Estimated by a model fitted to DFT

formula & symmetry & case & method & result \\
\hline
2H-tungsten(IV) sulfide & - & complex of a molybdenum-on-tungsten substitution and a carbon-on-sulfur substitution & surrogate DFT-HSE06 & binding energy (positive if they attract) (Fermi level at mid-gap) -0.07 eV \\
ordered Hf0.5Zr0.5O2 & Pc & complex of an antimony-on-zirconium substitution and a lithium-on-zirconium substitution, an ordered alloy & estimated DFT-HSE06 & binding energy (positive if they attract) (Li_Zr(0) + Sb_Zr(+1) → Li_Zr–Sb_Zr(+1)) 0.35 eV \\
zircon (ZrSiO4) & - & complex of an yttrium-on-zirconium substitution and a gallium-on-silicon substitution & ML-estimated DFT-HSE06 & binding energy (positive if they attract) (Fermi level at mid-gap) -0.37 eV \\
low quartz (silicon(IV) oxide) & - & complex of a potassium interstitial and a silver-on-silicon substitution & estimated DFT-HSE06 & binding energy (positive if they attract) (Ag_Si(-1) + K_i(+1) → Ag_Si–K_i(0)) 2.26 eV \\
wurtzite aluminium nitride & P63mc & complex of a scandium-on-aluminum substitution and a manganese-on-aluminum substitution & ML-DFT-HSE06 & binding energy (positive if they attract) (Mn_Al(-1) + Sc_Al(0) → Mn_Al–Sc_Al(-1)) 0.07 eV \\
rhombohedral lanthanum aluminium oxide & R-3c & complex of an antimony-on-aluminum substitution and a nickel-on-aluminum substitution & ML-DFT-HSE06 & binding energy (positive if they attract) (Fermi level at the valence band's top) -0.45 eV \\
cubic scandium sesquioxide & Ia-3 & complex of a niobium-on-scandium substitution and a potassium-on-scandium substitution & surrogate DFT-HSE06 & binding energy (positive if they attract) (K_Sc(0) + Nb_Sc(+2) → K_Sc–Nb_Sc(+2)) 0.43 eV \\
carbon & Fd-3m & complex of a chlorine interstitial and a single vacancy & estimated DFT-HSE06 & binding energy (positive if they attract) (between neutral defects) 8.35 eV \\
wurtzite gallium mononitride & P63mc & complex of a niobium-on-gallium substitution and a boron-on-gallium substitution & ML-estimated DFT-HSE06 & binding energy (positive if they attract) (B_Ga(0) + Nb_Ga(0) → B_Ga–Nb_Ga(0)) 0.3 eV \\
diamond cubic Si & Fd-3m & interstitial Li next to interstitial Si & ML-DFT-HSE06 & binding energy (positive if they attract) (Fermi level at the conduction band's bottom) 1.42 eV \\
4H-carborundum & - & complex of a titanium-on-silicon substitution and a selenium-on-carbon substitution & surrogate DFT-HSE06 & binding energy (positive if they attract) (Se_C(0) + Ti_Si(0) → Se_C–Ti_Si(0)) 1.33 eV \\
BN & F-43m & Mo on B's site next to Zr on B's site & ML-estimated DFT-HSE06 & binding energy (positive if they attract) (Fermi level at the conduction band's bottom) 1.64 eV \\
θ-aluminum(III) oxide & C2/m & complex of a vacant aluminum site and a carbon-on-aluminum substitution & ML-estimated DFT-HSE06 & binding energy (positive if they attract) (between neutral defects) 4.88 eV \\
m-hafnium(IV) oxide & - & complex of a manganese-on-hafnium substitution and an indium-on-hafnium substitution & ML-estimated DFT-HSE06 & binding energy (positive if they attract) (In_Hf(-1) + Mn_Hf(-3) → In_Hf–Mn_Hf(-4)) -0.52 eV \\
InGaZnO4 & P2/m & Na on Ga's site next to Sn on Ga's site, an ordered alloy & ML-estimated DFT-HSE06 & binding energy (positive if they attract) (Fermi level at the valence band's top) 0.07 eV \\
monoclinic ZrO2 & P21/c & Li on Zr's site next to Ti on Zr's site & ML-estimated DFT-HSE06 & binding energy (positive if they attract) (between neutral defects) 0.34 eV \\